Within ML-r²SCAN+rVV10, the MgWO₄(001) surface [P1̄] is found to have an E_vac − E_VBM of 8.02 eV. MoSi on amorphous ZrO2 was studied in ML-DFT (r2SCAN) (remark: a learned potential made the glass), where its unrelaxed work of adhesion equals 1.63 J/m^2. Within ML-DFT (r2SCAN), Ba₄HfN₄ [P1] is found to have an average lattice thermal conductivity κL at 300 K without isotope scattering (Boltzmann transport equation, r2SCAN) of 1.07 W/mK. the CaBi₂(001) surface [P2₁/m] was studied in ML-DFT (r2SCAN), where its E_vac − EF equals 3.54 eV. HfBeN₂ [R3̄m] was studied in ML-hybrid DFT (HSE06), where its electronic part of the relative permittivity (εel) equals 6.62. GaPO₄(011̄2) with a V(110) overlayer was studied in ML-r²SCAN+rVV10 (remark: this method failed a lab check), where its separation work equals 2.61 J/m^2. Rb₃Zr₂Tl₅F₁₆ [P1] was studied in ML-DFT (r2SCAN), where its E_form equals -3.03 eV/atom. TiSiTe [P3̄m1] was studied in ML-DFT (r2SCAN), where its elastic shear modulus equals 22.9 GPa. the Mn₉Mo₄B(101̄0) surface [P6₃/mmc] was studied in ML-RPBE, where its H adsorption energy (RPBE) equals -0.72 eV. Na₂MoTe₄O₁₂ [C2/c] was studied in ML-DFT (r2SCAN), where its effective mass (holes) equals 3.2 mₑ. Within ML-DFT (r2SCAN), TiNiP2 [Pnma] is found to have a bare plasma frequency ωpl of 3.02 eV. BeNiCr₂O₅ [Pbam] was studied in ML-r²SCAN, quasi-harmonic to first order, where its r²SCAN orientation-averaged coefficient of linear thermal expansion at 300 K equals 5.7 ppm/°C. a film of Cmce Ga(001) on P3̄m1 MgBr₂(0001) was studied in ML-r²SCAN+rVV10 with HSE06 band edges (remark: this method failed a lab check), where its n-type barrier height equals 1.57 eV. crystalline AgZrC2 on amorphous Al2O3 with 4.5 O/nm² between them was studied in ML-DFT (r2SCAN) (remark: a learned potential made the glass), where its unrelaxed work of adhesion equals 2.50 J/m^2. an AlSb/ZnSe heterostructure (substrate: In₀.₇₅Al₀.₂₅P(001)) was studied in ML-HSE06+SOC (remark: this method failed a lab check), where its conduction band offset ΔEc (positive if lower in the first layer) equals -0.23 eV. Lu8Nb12Ge9B12Rh5 [P-43m] was studied in ML-DFT (r2SCAN), where its bare plasma frequency ωpl equals 1.79 eV.